Formula; Space group; System; Method; Result
gadolinium aluminum gallium phosphide Gd₃Al₁₂GaP₁₆; Pnma, No. 62; temperature: 300; ML-r2SCAN+rVV10; mean lattice thermal conductivity with one isotope of each element at 300 K by the Boltzmann equation in r2SCAN 7.4 W/(m K)
Ag2ScAlSe4; Pmn21; -; ML-r²SCAN; mean lattice thermal conductivity with one isotope of each element at 300 K by the Boltzmann equation in r2SCAN 0.52 W/(m K)
BaBi₂O₉TaTl; P-31m, No. 162; absolute temperature 300 K; ML-r²SCAN; isotopically pure lattice thermal conductivity 1.78 W/(m K)
Co₃Ga₉NaO₂₃Sc₃; P-1, No. 2; -; ML-r²SCAN; mean lattice thermal conductivity with one isotope of each element at 300 K by the Boltzmann equation in r2SCAN 9.8 W/(m K)
potassium beryllium phosphide K₄BeP₁₄; P1, No. 1; absolute temperature 300 K; ML-r²SCAN; isotopically pure lattice thermal conductivity 0.34 W/(m K)
cadmium ruthenium oxide CdRu₂O₆; P321, No. 150; absolute temperature 300 K; ML-r²SCAN; isotopically pure lattice thermal conductivity 9.4 W/(m K)
strontium copper fluoride Sr₂CuF₆; P-1, No. 2; absolute temperature 300 K; ML-r²SCAN; isotopically pure lattice thermal conductivity 2.32 W/(m K)
FeAl5Te3O18; P-4m2; temperature: 300; ML-r²SCAN; mean lattice thermal conductivity with one isotope of each element at 300 K by the Boltzmann equation in r2SCAN 23.9 W/(m K)